ML-r2SCAN predicts that P solute in Cu at 750 K has a free energy of grain boundary segregation of -0.84 eV. ML-r2SCAN gives Ga solute in Al at 700 K a free energy of grain boundary segregation of -0.24 eV. ML-r2SCAN gives H solute in Al at 550 K a free energy of grain boundary segregation of -0.20 eV. ML-r2SCAN predicts that Ga solute in Ir at 450 K has a free energy of grain boundary segregation of -0.45 eV. ML-r2SCAN predicts that Hg in an hcp Co matrix (T = 900 K) has a free energy of grain boundary segregation of -0.62 eV. ML-r2SCAN gives Hg in Ag at 550 K a free energy of grain boundary segregation of -0.14 eV. ML-r2SCAN predicts that I in Au at 700 K has a free energy of grain boundary segregation of -0.67 eV. ML-r2SCAN gives Br in Ti at 400 K a free energy of grain boundary segregation of -0.58 eV. ML-r2SCAN predicts that Ru solute in Co at 600 K has a free energy of grain boundary segregation of -0.23 eV. ML-r2SCAN gives Pd solute in Co at 500 K a free energy of grain boundary segregation of -0.31 eV. ML-r2SCAN gives Mn solute in Cu at 500 K a free energy of grain boundary segregation of -0.24 eV. ML-r2SCAN predicts that Mg in Ag at 400 K has a free energy of grain boundary segregation of -0.16 eV. ML-r2SCAN predicts that Ru in an hcp Co matrix (T = 600 K) has a free energy of grain boundary segregation of -0.20 eV. ML-r2SCAN gives Y solute in Mo at 500 K a free energy of grain boundary segregation of -1.45 eV. ML-r2SCAN predicts that Ge solute in Pd at 750 K has a free energy of grain boundary segregation of -0.59 eV. ML-r2SCAN predicts that Bi in Cu at 400 K has a free energy of grain boundary segregation of -1.05 eV. ML-r2SCAN gives N in Pt at 600 K a free energy of grain boundary segregation of -0.37 eV. ML-r2SCAN gives Bi solute in Mo at 900 K a free energy of grain boundary segregation of -1.59 eV. ML-r2SCAN gives Tl solute in Ni at 450 K a free energy of grain boundary segregation of -0.99 eV. ML-r2SCAN predicts that Se in hcp Co at 400 K has a free energy of grain boundary segregation of -0.77 eV. ML-r2SCAN predicts that Bi solute in Cu at 500 K has a free energy of grain boundary segregation of -1.04 eV. ML-r2SCAN gives Ta solute in Rh at 900 K a free energy of grain boundary segregation of -0.17 eV. ML-r2SCAN predicts that La solute in Ag at 600 K has a free energy of grain boundary segregation of -0.93 eV.